Surrogate-model predictions

ML-estimated r²SCAN+rVV10 predicts that the Cu₆Sn₅(110) [C2/c]/ScPt₃(100) [Pm3̄m] interface has a work of separation of 3.42 J/m². ML-estimated r²SCAN+rVV10 gives the Si₃Ge(112) [P4̄m2] [diamond structure (110)]/AlGaAs₂(100) [P4̄m2] [zincblende (110)] interface a work of separation of 2.39 J/m². ML-estimated r²SCAN+rVV10 predicts that Pnma Ni2Ge(100) on I4/mmm NbGa3(112) has a work of separation of 2.76 J/m². ML-estimated r²SCAN+rVV10 predicts that the Ag₂O(110) [Pn3̄m]/CoAl₂O₄(110) [Fd3̄m] interface has a work of separation of 1.71 J/m². ML-estimated r²SCAN+rVV10 gives Pm-3m ErMg(110) on P-3m1 Ge2Sb2Te5(0001) (remark: this method failed a lab check: work of separation) a work of separation of 2.07 J/m². ML-estimated r²SCAN+rVV10 gives P63/mmc Cd(0001) on R-3m KBiS2(11-20) (remark: this method failed a lab check: work of separation) a work of separation of 0.5 J/m². ML-estimated r²SCAN+rVV10 predicts that the Au₂O₃(010) [Fdd2]/SnWO₄(010) [Pnna] interface has a work of separation of 1.14 J/m². ML-estimated r²SCAN+rVV10 gives the Y₃Ge₄(001) [Cmcm]/SiO₂(100) [P4₃2₁2] interface (remark: this method failed a lab check: work of separation) a work of separation of 2.71 J/m². ML-estimated r²SCAN+rVV10 predicts that the Ba₂ZnSb₂(010) [Ibam]/C(110) [Fd3̄m] interface has a work of separation of 1.43 J/m². ML-estimated r²SCAN+rVV10 predicts that the Nb₃S₄(112̄0) [P6₃/m]/Ni₃P(110) [I4̄] interface has a work of separation of 1.23 J/m². ML-estimated r²SCAN+rVV10 predicts that the Ba₂Bi₂O₅(101̄) [P2₁/c]/RuP₂(010) [Pnnm] interface has a work of separation of 0.47 J/m². ML-estimated r²SCAN+rVV10 gives the TaGe₂(101̄0) [P6₂22]/Tl₂PtCl₆(110) [Fm3̄m] interface (remark: this method failed a lab check: work of separation) a work of separation of 1.8 J/m². ML-estimated r²SCAN+rVV10 gives the LuMg(110) [Pm3̄m]/B₆P(101̄1) [R3̄m] interface (remark: this method failed a lab check: work of separation) a work of separation of 4.2 J/m². ML-estimated r²SCAN+rVV10 gives Na(110) bonded to SiO₂(110) (rutile type) (remark: this method failed a lab check: a work of adhesion's change between two substrates) a work of separation of 0.97 J/m². ML-estimated r²SCAN+rVV10 predicts that P63/mmc K3P(10-10) on P-3m1 HfSe2(0001) has a work of separation of 0.54 J/m². ML-estimated r²SCAN+rVV10 gives P63mc Ru7B3(0001) on P-3m1 AgScSe2(10-10) (remark: this method failed a lab check: work of separation) a work of separation of 2.53 J/m². ML-estimated r²SCAN+rVV10 gives the PtTe₂(0001) [P3̄m1]/Na₂Te(110) [Fm3̄m] interface (remark: this method failed a lab check: work of separation) a work of separation of 0.33 J/m². ML-estimated r²SCAN+rVV10 gives P63mc MoN(10-11) on Fm-3m VN(100) a work of separation of 2.81 J/m². ML-estimated r²SCAN+rVV10 predicts that Ir(001) bonded to Sr-terminated cubic perovskite-structured SrMoO₃(001) (remark: this method has passed no lab check, and failed one on pairs that react) has a work of separation of 1.83 J/m². ML-estimated r²SCAN+rVV10 predicts that the Cs₂PbCl₆(100) [Fm3̄m]/CdP₂(010) [Pna2₁] interface has a work of separation of 0.37 J/m². ML-estimated r²SCAN+rVV10 predicts that the LaPt₂(111) [Fd3̄m]/YPd₃(111) [Pm3̄m] interface has a work of separation of 3.2 J/m². ML-estimated r²SCAN+rVV10 predicts that P6/mmm BaAg5(0001) on P-4m2 AlGaAs2(100) [zincblende (110)] (remark: this method failed a lab check: work of separation) has a work of separation of 1.2 J/m². ML-estimated r²SCAN+rVV10 gives Fm-3m Cs2ZrCl6(111) on R-3m Ge4As2Te7(0001) a work of separation of 0.23 J/m². ML-estimated r²SCAN+rVV10 predicts that the MoTe₂(0001) [P6₃/mmc]/Sr₂NI(0001) [R3̄m] interface has a work of separation of 0.18 J/m².